{"formula": "GaAs", "sg": "Fm-3m", "case": "neutral As vacancy, As-rich", "xc": "ML-r2SCAN", "E_f [eV]": 0.5}
{"formula": "trigonal RbTlCr2Os2O12", "sg": "P312, trigonal", "case": "neutral vacant oxygen site, O-rich", "xc": "ML-r2SCAN", "E_f [eV]": 2.0}
{"formula": "orthorhombic MgB2C2", "sg": "Cmce, orthorhombic", "case": "neutral vacant carbon site, C-rich", "xc": "ML-r2SCAN", "E_f [eV]": 3.9}
{"formula": "trigonal MgAm2Te3", "sg": "P-3m1, trigonal", "case": "neutral vacant americium site, Am-rich", "xc": "ML-r²SCAN+rVV10", "E_f [eV]": 1.9}
{"formula": "monoclinic Ti15VS32", "sg": "C2/m, monoclinic", "case": "neutral vacant sulfur site, S-rich", "xc": "ML-r2SCAN", "E_f [eV]": 0.8}
{"formula": "orthorhombic NbIrAgAu", "sg": "Pmmm, orthorhombic", "case": "neutral vacant iridium site, Ir-rich", "xc": "ML-r2SCAN", "E_f [eV]": 1.9}
{"formula": "triclinic Li16Mg8Al16Se39", "sg": "P1, triclinic", "case": "neutral vacant magnesium site, Mg-rich", "xc": "ML-r²SCAN+rVV10", "E_f [eV]": 2.3}
{"formula": "monoclinic Sb3Te8PRh12", "sg": "C2, monoclinic", "case": "neutral vacant rhodium site, Rh-rich", "xc": "ML-r²SCAN+rVV10", "E_f [eV]": 0.3}
{"formula": "tetragonal CsCu4Te3", "sg": "P4/mmm, tetragonal", "case": "neutral vacant copper site, Cu-rich", "xc": "ML-r2SCAN", "E_f [eV]": -0.1}
{"formula": "rhombohedral Ca2PbSiO6", "sg": "R-3, rhombohedral", "case": "neutral vacant oxygen site, O-rich", "xc": "ML-r2SCAN", "E_f [eV]": 2.1}
{"formula": "rhombohedral La3ZnCo10Ge4Mo6", "sg": "R-3m, rhombohedral", "case": "neutral vacant cobalt site, Co-rich", "xc": "ML-r2SCAN", "E_f [eV]": 0.8}
{"formula": "rhombohedral AgGa2Te4", "sg": "R-3m, rhombohedral", "case": "neutral vacant tellurium site, Te-rich", "xc": "ML-r²SCAN+rVV10", "E_f [eV]": 0.9}
{"formula": "CoHf2N4", "sg": "Fd-3m", "case": "neutral N vacancy, N-rich", "xc": "ML-r2SCAN", "E_f [eV]": 0.3}
{"formula": "Cu2HfO4", "sg": "I41/amd", "case": "neutral O vacancy, O-rich", "xc": "ML-r2SCAN", "E_f [eV]": 3.1}
{"formula": "tetragonal CuSnTe2", "sg": "I-42d, tetragonal", "case": "neutral vacant copper site, Cu-rich", "xc": "ML-r2SCAN", "E_f [eV]": 0.1}
{"formula": "tetragonal LiMg2GaTe4", "sg": "I-42m, tetragonal", "case": "neutral vacant magnesium site, Mg-rich", "xc": "ML-r²SCAN+rVV10", "E_f [eV]": 4.2}
{"formula": "rhombohedral Ba2Mo15O32", "sg": "R-3, rhombohedral", "case": "neutral vacant molybdenum site, Mo-rich", "xc": "ML-r2SCAN", "E_f [eV]": 3.6}
{"formula": "cubic SrSn2", "sg": "Fd-3m, cubic", "case": "neutral vacant strontium site, Sr-rich", "xc": "ML-r2SCAN", "E_f [eV]": 2.2}
{"formula": "Ca7Mn2Ni8S18", "sg": "Pm", "case": "neutral Ca vacancy, Ca-rich", "xc": "ML-r2SCAN", "E_f [eV]": 5.5}
{"formula": "rhombohedral Li2ZrTeO6", "sg": "R3, rhombohedral", "case": "neutral vacant oxygen site, O-rich", "xc": "ML-r2SCAN", "E_f [eV]": 3.2}
{"formula": "tetragonal YCu2O4", "sg": "I41/a, tetragonal", "case": "neutral vacant yttrium site, Y-rich", "xc": "ML-r2SCAN", "E_f [eV]": 12.5}
{"formula": "monoclinic Y2Mn3Si5", "sg": "Cm, monoclinic", "case": "neutral vacant yttrium site, Y-rich", "xc": "ML-r2SCAN", "E_f [eV]": 3.6}
{"formula": "AgB2SbSe2", "sg": "R-3c", "case": "neutral Ag vacancy, Ag-rich", "xc": "ML-r²SCAN+rVV10", "E_f [eV]": 0.2}
{"formula": "orthorhombic YTaN2", "sg": "Pnma, orthorhombic", "case": "neutral vacant nitrogen site, N-rich", "xc": "ML-r2SCAN", "E_f [eV]": 3.5}